Approximate values from a learned model for real and hypothetical materials (not first-principles results).

Within ML-DD-r2SCANH with spin-orbit coupling, CsCl2F in Pnma is found to have a predicted band-gap energy of 6.76 eV.
Within ML-r2SCAN+rVV10, P63/mmc Pt2Si3(0001) on I4/mcm CoSn2(100) (remark: this method failed a lab check) is found to have a work of separation of 1.85 J m-2.